## FeCoNi2 [Pmmn, orthorhombic], (100) facet
ML-r²SCAN results
electron work function: 4.95 eV

## Ba2PdAuZn [P2_1/m, monoclinic]
ML-r²SCAN results
predicted band gap: 0.00 eV

## Cmcm V2B3(010) on F-43m AlSb(111)A, coincidence cell 2
ML-r2SCAN+rVV10 with HSE06 band edges results
remark: this method failed a lab check
Schottky barrier to the conduction band: 0.89 eV

## MgIn14TcO24 [P1, triclinic]
ML-HSE06, on the structure from r2SCAN+U results
optical dielectric constant ε_∞ calculated with HSE06: 4.21

## BiAsTe3 [C2/m], at 300 K
ML-r2SCAN+rVV10 results
isotopically pure lattice thermal conductivity: 0.93 W/(m K)

## SnPt2P2 [P4/nmm, tetragonal]
ML-r²SCAN results
ΔH_f: -0.38 eV atom⁻¹

## β-In0.25Ga1.75O3/β-In0.5Ga1.5O3 on β-Ga2O3(010)
an ML model of a dielectric-dependent hybrid with spin–orbit coupling results
remark: this method failed a lab check
conduction band offset of β-In0.5Ga1.5O3 with respect to β-In0.25Ga1.75O3: -0.27 eV

## RbNa2Ga2(BO3)3 [P2/c]
ML-r²SCAN results
total (electronic + ionic) dielectric constant: 6.7

## amorphous Ge0.12Sb0.09Se0.79
ML-r2SCAN+rVV10 results
remark: a learned potential made the glass
per-atom formation energy: -0.07 eV atom⁻¹

## InP0.0625As0.9375/Ga0.5625Al0.4375Sb interface grown on InAs(110)
ML-HSE06 with spin–orbit coupling results
remark: this method failed a lab check
valence band offset of InAs0.9375P0.0625 with respect to Al0.4375Ga0.5625Sb: -0.49 eV

## Ba3ZnO4 [Amm2, orthorhombic]
ML-PBE0 results
predicted band gap: 4.15 eV

## Tl3PbCl5 [P41]
ML-r2SCAN+rVV10 results
ΔH_f: -1.27 eV atom⁻¹